TaMoB2 (C2/m)
functional: ML-r2SCAN meta-GGA
predicted E_gap: 0.00 eV